ML estimates for possibly hypothetical materials (not first-principles results).

We ran ML-r2SCAN on Si2 Ta1 Zr2 (space group P1, No. 1) and found that its imaginary dielectric function ε$_2$ (interband only) at 0.5 eV is 48. When Mn1 Ta18 Ti8 (space group Im$\bar{3}$m, No. 229) is calculated with ML-r2SCAN, the average sound velocity is 2.22 km s⁻¹. When SrAgIrF6 (space group P-31c) is calculated with ML-r2SCAN, the Poisson's ratio is 0.392. We ran ML-r²SCAN+rVV10 and HSE06 on RbGeP2S7 (space group C2) and found that its hydrostatic piezoelectric strain coefficient (magnitude) is 6.78 pC/N. We ran ML-r2SCAN on Cr1 Sc2 (space group I4/mmm, No. 139) and found that its net magnetic moment μ is 0.001 Bohr magnetons per atom. We ran ML-r²SCAN+U on a neutral O vacancy in NiCrO4 (space group C2/m) and found that its net magnetic moment of the vacancy supercell relative to the pristine supercell is 1.856 μB. We ran ML-r2SCAN on Ir3 Pd4 (space group C2/m, No. 12) and found that its average sound velocity is 2.75 km s⁻¹. We ran ML-r2SCAN on Au1 Ga6 Hf4 Mn2 Nb1 (space group P4/nmm, No. 129) and found that its reflectance at the dip minimum is 48.1 %. When Ca1 Fe2 Ir3 (space group Pm, No. 6) is calculated with ML-r2SCAN, the longitudinal elastic wave velocity (v$_l$) is 4.56 km s⁻¹. We ran ML-r2SCAN on a neutral Rh monovacancy in B16 Rh5 (space group Pmma, No. 51) (in the rhodium-rich limit) and found that its ΔM$_{tot}$ is 0.00 μB. When Sc2CuSn (space group Amm2) is calculated with ML-r2SCAN, the width of the energy range where the principal components of Re ε differ in sign is 0.000 eV. When H11 I1 O6 S12 (space group P$\bar{1}$, No. 2) is calculated with ML-r²SCAN with spin–orbit coupling, the α (VB spin splitting) is 0.0000 eV Å.